# Estimates from a network trained on simulations for real and hypothetical materials

[ML-DFT-r2SCAN] (Mo,Ca)Ox-inserted amorphous SiO2/HfO2 (inserted cations: 75% Mo, 25% Ca) (remark: a learned potential made the glass; this method failed a lab check; the HfO2 is largely crystalline): threshold shift = -0.419 V
[ML-DFT-r2SCAN] a-SiO2/(Al,Na)Ox/a-HfO2 (interlayer with Al:Na = 50:50 and 10.9×10¹⁴ cations cm⁻²) (remark: a learned potential made the glass; this method failed a lab check; the HfO2 is largely crystalline): threshold shift = -0.846 V
[ML-DFT-r2SCAN] amorphous SiO2/HfO2 with an oxide layer of 75% Mg and 25% Th (remark: a learned potential made the glass; this method failed a lab check; the HfO2 is largely crystalline): threshold shift = -0.344 V
[ML-DFT-r2SCAN] (Rb,W)Ox-inserted amorphous SiO2/HfO2 (inserted cations: 75% Rb, 25% W) (remark: a learned potential made the glass; this method failed a lab check; the HfO2 is largely crystalline): threshold shift = -1.631 V
[ML-DFT-r2SCAN] (Ba,Mo)Ox-inserted amorphous SiO2/HfO2 (inserted cations: 75% Ba, 25% Mo) (remark: a learned potential made the glass; this method failed a lab check; the HfO2 is largely crystalline): threshold shift = -1.148 V
[ML-DFT-r2SCAN] stack with Nb oxide between amorphous SiO2 and amorphous HfO2 (remark: a learned potential made the glass; this method failed a lab check; the HfO2 is largely crystalline): threshold shift = -0.238 V
[ML-DFT-r2SCAN] (Mg,V)Ox-inserted amorphous SiO2/HfO2 (inserted cations: 75% Mg, 25% V) (remark: a learned potential made the glass; this method failed a lab check; the HfO2 is largely crystalline): threshold shift = -0.272 V
[ML-DFT-r2SCAN] amorphous SiO2/HfO2 interface with 3.6×10¹⁴ tin atoms per cm² added as an oxide layer (remark: a learned potential made the glass; this method failed a lab check; the HfO2 is largely crystalline): threshold shift = -0.016 V